Machine-learning estimates, not calculations

crystal & theory & work of separation [J/m²] \\
\hline
P6/mmm LaCu2(0001) on P42/mnm TaO2(101) & surrogate r2SCAN+rVV10 & 1.76 \\